FeCoMn2C (P4/mmm) | ML-DFT (r2SCAN) | shear modulus G: 90 GPa
AlTi8 (P-1) | ML-DFT (r2SCAN) | shear modulus G: 52 GPa